Values estimated by a neural network for materials that may not exist (not calculations):

Calculations on the junction between Y$_{0.5}$Bi$_{0.5}$ScO$_{3}$ and SrZr$_{0.25}$Ti$_{0.75}$O$_{3}$, coherently strained to (001)-oriented SrTiO$_{3}$ with an ML model of a dielectric-dependent hybrid + spin-orbit coupling (remark: this method failed a lab check) yield a conduction band discontinuity ΔE$_{c}$ (positive if higher in SrZr$_{0.25}$Ti$_{0.75}$O$_{3}$) of -1.46 eV.
Calculations on amorphous Ge$_{0.14}$Sb$_{0.14}$Te$_{0.48}$Se$_{0.24}$ with ML-r2SCAN+rVV10 (remark: a learned potential made the glass) yield a material density of 5.28 g cm⁻³.
With ML-r2SCAN+rVV10, we obtain for amorphous C-H (6 at.% H, balance C, ρ = 2.308 g/cm³) (remark: a learned potential made the glass) a Young modulus of 294 GPa.
Calculations on W$_{2}$AlO$_{6}$ (152) (Imm2, orthorhombic) with ML-r2SCAN meta-GGA yield a surface energy σ of 1.39 J m-2.